According to ML-DD-RSH-CAM, a copper-on-strontium substitution (Cu_Sr) in rhombohedral SrZr4As6O24 [R-3] (remark: further charges may be stable) has a transition level above valence band (0/-1) of 5.24 eV.
At the ML-r²SCAN with HSE06 band edges level, a lithium-on-strontium substitution (Li_Sr) in NZP-type SrZr4P6O24 (remark: further charges may be stable) shows a transition level above valence band (0/-1) of 1.45 eV.